Compound & Theory & Predicted band gap of the second layer [eV] \\
\hline
AlP/AlxGa1−xAs (x = 0.375) interface (substrate: GaAs(001)) & ML-HSE06 + spin-orbit coupling & 1.8 \\